| crystal | symmetry | method | remark | top zone-centre optical mode [cm⁻¹] |
|---|---|---|---|---|
| TiInCoCuSe4 | P1 | ML-r2SCAN | without LO-TO splitting | 310 |